single-layer arsenene/TaN(110)
functional: ML-r2SCAN+rVV10 with HSE06 band edges
remark: this method failed a lab check
electron barrier: 0.92 eV